Properties predicted by machine learning for possibly hypothetical materials.

formula	space group	method	ε_2^inter(1.5 eV)
Y2RuO2	I4/mmm	ML-r2SCAN	7.2
TaAu	Pm-3m	ML-r2SCAN	20.0
La15In12Ni23Pt12	P-1	ML-r2SCAN	26.6
Ca3Zn3In2Zr	P-62m	ML-r2SCAN	25.9